Q: What does ML-r2SCAN with HSE06's shift give for a-SnSe (atomic ratio Sn:Se = 32:68) (remark: a learned potential made the glass; this method failed a lab check)?
A: The predicted Tauc gap is 1.01 eV.

Task: estimate the ML-r2SCAN with HSE06's shift result for a-Pb23.5Zr17.7O58.8 (remark: a learned potential made the glass; this method failed a lab check).
Answer: predicted Tauc gap 3.00 eV

Q: What does ML-r2SCAN with HSE06's shift give for a-Zr16.5La14.4Ta4.2O65 (remark: a learned potential made the glass; this method failed a lab check)?
A: The predicted Tauc gap is 5.12 eV.

Task: estimate the ML-r2SCAN with HSE06's shift result for amorphous 75.8SiO2·14.3B2O3·9.9Al2O3 (remark: a learned potential made the glass; this method failed a lab check).
Answer: predicted Tauc gap 7.42 eV

Q: What does ML-r2SCAN with HSE06's shift give for a-Mg20Zr12.4Hf7.6O60 (remark: a learned potential made the glass; this method failed a lab check)?
A: The predicted Tauc gap is 5.41 eV.

Q: What does ML-r2SCAN with HSE06's shift give for a-Hf28.5La8.5O49.8N13.2 (remark: a learned potential made the glass; this method failed a lab check)?
A: The predicted Tauc gap is 3.86 eV.

Q: What does ML-r2SCAN with HSE06's shift give for a-Al19Ga15.9Zn9.3O44.7N11.2 (remark: a learned potential made the glass; this method failed a lab check)?
A: The predicted Tauc gap is 3.40 eV.

Task: estimate the ML-r2SCAN with HSE06's shift result for a-Si15.9Zr10.2Ti4.4In3.4O66.1 (remark: a learned potential made the glass; this method failed a lab check).
Answer: predicted Tauc gap 4.59 eV

Q: What does ML-r2SCAN with HSE06's shift give for a-W24.4Mg1.3O74.4 (remark: a learned potential made the glass; this method failed a lab check)?
A: The predicted Tauc gap is 3.97 eV.

Q: What does ML-r2SCAN with HSE06's shift give for a-Ti26Te7.3O66.7 (remark: a learned potential made the glass; this method failed a lab check)?
A: The predicted Tauc gap is 3.73 eV.

Q: What does ML-r2SCAN with HSE06's shift give for a-Al27.5Na20.8O51.7 (remark: a learned potential made the glass; this method failed a lab check)?
A: The predicted Tauc gap is 4.77 eV.

Task: estimate the ML-r2SCAN with HSE06's shift result for a-Ca26.1Zr16O58 (remark: a learned potential made the glass; this method failed a lab check).
Answer: predicted Tauc gap 5.18 eV

Task: estimate the ML-r2SCAN with HSE06's shift result for a-Sn24.2Ti5.1In4.8O65.9 (remark: a learned potential made the glass; this method failed a lab check).
Answer: predicted Tauc gap 2.82 eV

Task: estimate the ML-r2SCAN with HSE06's shift result for amorphous P8Te56Se36 (remark: a learned potential made the glass; this method failed a lab check).
Answer: predicted Tauc gap 0.67 eV

Task: estimate the ML-r2SCAN with HSE06's shift result for a-Si35.2Al6.2O16.4N42.2 (remark: a learned potential made the glass; this method failed a lab check).
Answer: predicted Tauc gap 4.88 eV

Q: What does ML-r2SCAN with HSE06's shift give for amorphous B51Ba27Si22 oxynitride with 65% N (remark: a learned potential made the glass; this method failed a lab check)?
A: The predicted Tauc gap is 4.02 eV.

Task: estimate the ML-r2SCAN with HSE06's shift result for a-Al33.6Lu6.4O60 (remark: a learned potential made the glass; this method failed a lab check).
Answer: predicted Tauc gap 5.65 eV

Task: estimate the ML-r2SCAN with HSE06's shift result for a-InAsSe (atomic ratio In:As:Se = 11:56:33) (remark: a learned potential made the glass; this method failed a lab check).
Answer: predicted Tauc gap 1.05 eV

Q: What does ML-r2SCAN with HSE06's shift give for amorphous La23As17Sb5Se55 (remark: a learned potential made the glass; this method failed a lab check)?
A: The predicted Tauc gap is 1.81 eV.

Task: estimate the ML-r2SCAN with HSE06's shift result for a-W18.3Ti9O72.8 (remark: a learned potential made the glass; this method failed a lab check).
Answer: predicted Tauc gap 4.03 eV

Task: estimate the ML-r2SCAN with HSE06's shift result for amorphous Hf53Ta30Al17 oxide (remark: a learned potential made the glass; this method failed a lab check).
Answer: predicted Tauc gap 4.95 eV

Q: What does ML-r2SCAN with HSE06's shift give for a-GeAsSe (atomic ratio Ge:As:Se = 26:9:65) (remark: a learned potential made the glass; this method failed a lab check)?
A: The predicted Tauc gap is 1.64 eV.

Q: What does ML-r2SCAN with HSE06's shift give for a-GaPSeS (atomic ratio Ga:P:Se:S = 47:7:12:34) (remark: a learned potential made the glass; this method failed a lab check)?
A: The predicted Tauc gap is 1.97 eV.

Q: What does ML-r2SCAN with HSE06's shift give for a-ZrInSe (atomic ratio Zr:In:Se = 65:14:21) (remark: a learned potential made the glass; this method failed a lab check)?
A: The predicted Tauc gap is 2.56 eV.

Task: estimate the ML-r2SCAN with HSE06's shift result for a-Hf11.3La10.6Zr7.2Nb5.1O65.8 (remark: a learned potential made the glass; this method failed a lab check).
Answer: predicted Tauc gap 4.67 eV

Q: What does ML-r2SCAN with HSE06's shift give for amorphous Al69Zr15Y16 oxide (remark: a learned potential made the glass; this method failed a lab check)?
A: The predicted Tauc gap is 5.66 eV.

Task: estimate the ML-r2SCAN with HSE06's shift result for a-Ta21Ba10.3Hf2O66.7 (remark: a learned potential made the glass; this method failed a lab check).
Answer: predicted Tauc gap 5.02 eV

Q: What does ML-r2SCAN with HSE06's shift give for a-Si16.9B16.2Zr2.9O64 (remark: a learned potential made the glass; this method failed a lab check)?
A: The predicted Tauc gap is 6.35 eV.

Q: What does ML-r2SCAN with HSE06's shift give for a-B20.6Ti16.2O63.2 (remark: a learned potential made the glass; this method failed a lab check)?
A: The predicted Tauc gap is 4.32 eV.

Q: What does ML-r2SCAN with HSE06's shift give for a-PSe (atomic ratio P:Se = 7:93) (remark: a learned potential made the glass; this method failed a lab check)?
A: The predicted Tauc gap is 1.48 eV.

Q: What does ML-r2SCAN with HSE06's shift give for a-GeTeS (atomic ratio Ge:Te:S = 10:54:36) (remark: a learned potential made the glass; this method failed a lab check)?
A: The predicted Tauc gap is 0.75 eV.

Q: What does ML-r2SCAN with HSE06's shift give for amorphous Ge64Sc26S10 (remark: a learned potential made the glass; this method failed a lab check)?
A: The predicted Tauc gap is 1.38 eV.